These calculated values have been blurred a little, so none is exact

polar orthorhombic HfO2 (space group Pca21), complex of substitutional C on the O site and a single Si atom replacing Hf at nearest-neighbour separation by approximate HSE06 (remark: the host may rearrange around C_O–Si_Hf(+6); C_O–Si_Hf(+6) may not be converged; the host may rearrange around C_O(+6); C_O(+6) may not be converged) -> complex binding energy, C_O(+6) + Si_Hf(0) → C_O–Si_Hf(+6) 2.24 eV